Provenance: each value below was estimated by a machine-learned model emulating the named method, and none was calculated or measured. Some random noise has been added.

When an interface between W (bcc) and Si(110) containing B at a site normally held by Si (remark: an idealized interface) is treated with ML-r2SCAN, the dopant segregation energy (best interface site relative to the semiconductor interior, negative if the interface is preferred) is -1.1 eV.
With the ML-r2SCAN functional, the segregation energy (best interface site versus semiconductor bulk, negative values favour pile-up) for H at an interstitial site located at the Ge(110)/WSi2 (MoSi2 type) boundary (remark: an idealized interface) works out to about -1.2 eV.
Density functional theory with ML-r2SCAN puts the dopant segregation energy for Sn on a host lattice site located at the Ge(001)/Hf5Si3 boundary (remark: an idealized interface) at about -0.16 eV.
As for a substitutional As atom sitting between the Ca film and the SiGe(001) surface (remark: an idealized interface), the interfacial segregation energy (energy at the preferred interface site, taking the semiconductor interior as zero) with ML-r2SCAN comes out at about -0.3 eV.
When one In atom in place of a host Ge atom in the interfacial region of amorphous Lu2O3/Ge(001) (remark: an idealized interface; a learned potential made the glass) is treated with ML-r2SCAN, the segregation energy (negative when the best interface site is more stable than a site inside the semiconductor) is -0.26 eV.
Here the segregation energy (best interface site versus semiconductor bulk, negative values favour pile-up) for substitutional In on the Si site at the Nb3Ir/Si(111) interface (remark: an idealized interface) is given by ML-r2SCAN as -1.97 eV.
Our ML-r2SCAN estimate of the interface segregation energy (lowest-energy interface site minus semiconductor bulk site) for the Ta_i defect at the plane of contact between Mo8P5 and Si(111) (remark: an idealized interface) is -2.6 eV.
The ML-r2SCAN result for the bulk-to-interface segregation energy of the PdCu3 (relaxed from COD 5910109)/Si(111) interface with C at a site normally held by Si (remark: an idealized interface) is -0.96 eV.
